These calculated values have been blurred a little, so none is exact

Within approximate DFT (r2SCAN), migration of the Br interstitial in cubic GaSb (F-43m, No. 216) (zinc-blende, singly negative) (remark: In r2SCAN, at the highest saddle, a mostly filled level lies 0.26 eV above the host's conduction edge, so with that method's gap the defect may not hold this charge there) is found to have a migration barrier (in all three dimensions) of 0.66 eV. Migration of the Pd interstitial in cubic GaAs (F-43m, No. 216) (zinc-blende, net charge 0) was studied in approximate DFT (r2SCAN), where its migration barrier (in all three dimensions) equals 0.29 eV.